Values estimated by a neural network:

We ran ML-r2SCAN+rVV10 on orthorhombic BaDy2Te4 (Pnma) (remark: 4f moments left out) and found that its magnetic moment is 0.000 μB per atom.
We ran ML-r2SCAN+D4 on monoclinic Ga(OH)3 (P2_1/c) and found that its magnetic moment is 0.000 μB per atom.
When tetragonal Sc3Ni4Rh8Y (I4/mmm) is calculated with ML-r²SCAN, the magnetic moment is 0.287 μB per atom.
We ran ML-r²SCAN on orthorhombic TiV2B4 (Immm) and found that its magnetic moment is 0.000 μB per atom.
When rhombohedral HfFe6O12 (R-3) is calculated with ML-GGA-PBEsol, the magnetic moment is 0.011 μB per atom.
When orthorhombic Ba3Sr3Ni14B4 (Cmmm) is calculated with ML-r²SCAN, the magnetic moment is 0.001 μB per atom.
We ran ML-r²SCAN on orthorhombic La2DyPa3O12 (Fddd) (remark: 4f moments left out) and found that its magnetic moment is 0.000 μB per atom.
When triclinic ZnLuAlTiO6 (P-1) is calculated with ML-r²SCAN, the magnetic moment is 0.000 μB per atom.
When tetragonal Y2In4Se6S3 (I4_1md) is calculated with ML-rev-vdW-DF2, the magnetic moment is 0.000 μB per atom.
When orthorhombic ZrCuZn (Pnma) is calculated with ML-r²SCAN, the magnetic moment is 0.003 μB per atom.
When monoclinic AgCoScCl6 (C2) is calculated with ML-r2SCAN+U+rVV10, the magnetic moment is 0.080 μB per atom.
When tetragonal BaMg2NiGe (P4/mmm) is calculated with ML-r²SCAN, the magnetic moment is 0.001 μB per atom.
We ran ML-r²SCAN on tetragonal RbCs2NpF8 (I-4m2) and found that its magnetic moment is 0.156 μB per atom.
When orthorhombic Li2SnTe3 (Cmc2_1) is calculated with ML-r²SCAN, the magnetic moment is 0.000 μB per atom.
When orthorhombic cupric metaphosphate (Pmm2) is calculated with ML-r2SCAN+U+rVV10, the magnetic moment is 0.001 μB per atom.
When tetragonal Sc4Fe4As3 (I4/mcm) is calculated with ML-r²SCAN, the magnetic moment is 0.169 μB per atom.